Approximate values: calculated results with some random noise added.

[approximate HSE06] The migration barrier (within the (0 0 1) plane) for interstitial iron diffusion in zinc oxide (q=+3, unpaired electrons: 5) (remark: In r2SCAN a form with the displaced host atom further from the guest, or the host further rearranged, lies up to 0.3 eV below the lowest compact form) is about 1.4 eV.
The value we adopt for the approximate HSE06 migration barrier (along [1 2 -1]) of interstitial germanium diffusion in lanthanum aluminate (#167, rhombohedral, q=+4) is about 1.47 eV.
Modelling boron-vacancy-assisted migration of boron-site gallium in boron nitride (#216, zinc-blende, q=-3) with approximate r2SCAN, one finds that the migration barrier (in all three dimensions) is 3.56 eV.
The value we adopt for the approximate r2SCAN migration barrier (along [0 1 0]) of interstitial fluorine diffusion in IGZO (#10, ordered crystalline, q=-1) is about 1.10 eV.
Using approximate HSE06, we find that the migration barrier (in all three dimensions) for boron-vacancy-assisted migration of boron-site germanium in boron arsenide (#216, zinc-blende, q=-2) is about 4.03 eV.
Turning to interstitial nickel diffusion in zinc sulfide (#216, zinc-blende, q=0), the approximate r2SCAN migration barrier (in all three dimensions) amounts to about 1.1 eV.
Evaluating the migration barrier (in all three dimensions) for interstitial tungsten diffusion in zinc selenide (q=+3, unpaired electrons: 3) with approximate HSE06 gives 1.91 eV.
We consider As migration by the interstitial mechanism in BN (P63/mmc, hexagonal, charge -1), for which the approximate HSE06 migration barrier (within the (0 0 1) plane) is about 0.42 eV.
Q: What is the approximate r2SCAN migration barrier (in all three dimensions) for interstitial titanium diffusion in gallium phosphide (q=+1, unpaired electrons: 3)? A: 1.83 eV.
In the approximate HSE06 description of interstitial chlorine diffusion in zinc selenide (q=-1), the migration barrier (in all three dimensions) is 0.85 eV.
Note that the approximate HSE06 migration barrier (along [1 0 0]) for interstitial silver diffusion in HZO (#7, ordered ferroelectric, q=+2, unpaired electrons: 1) is 1.42 eV.
Entry for interstitial carbon diffusion in cobalt disilicide (#225, fluorite-type) (remark: The final single points moved r2SCAN's barrier by -0.31 eV, so it depends on the k-points, or on which electronic state a run finds; In r2SCAN a form with the displaced host atom further from the guest, or the host further rearranged, lies up to 0.5 eV below the lowest compact form): approximate r2SCAN migration barrier (at least along [0 1 1]) = about 1.02 eV.
We consider interstitial ruthenium diffusion in disilicon dinitride oxide (#36, orthorhombic, q=+1, unpaired electrons: 3), for which the approximate r2SCAN migration barrier (along [0 0 1]) is 0.78 eV.
Question: For oxygen-vacancy-assisted migration of oxygen-site carbon in yttrium oxide (#206, bixbyite, q=0), what is the migration barrier (in all three dimensions) in approximate HSE06? Answer: 2.38 eV.
Turning to interstitial lanthanum diffusion in aluminum arsenide (q=+3) (remark: In r2SCAN a form with the displaced host atom further from the guest, or the host further rearranged, lies up to 0.2 eV below the lowest compact form), the approximate r2SCAN migration barrier (in all three dimensions) amounts to about 0.39 eV.
If you need the migration barrier (in all three dimensions) for N migration by the vacancy mechanism in ZnS (F-43m, zinc-blende, on S's site, paired with a vacancy of S, charge -1) (remark: The lowest form's or the saddle's largest moves, in the smaller cell and then in HSE06, add up to over 0.8 Å, so HSE06's value is less sure), approximate r2SCAN gives about 3.2 eV.
The value we adopt for the approximate r2SCAN migration barrier (in all three dimensions) of oxygen-vacancy-assisted migration of oxygen-site chlorine in scandium oxide (#206, bixbyite, q=+3) is about 2.12 eV.
The table lists the approximate r2SCAN migration barrier (in all three dimensions) for Ni migration by the interstitial mechanism in Ge (Fd-3m, diamond-cubic, charge 0) as about 0.8 eV.
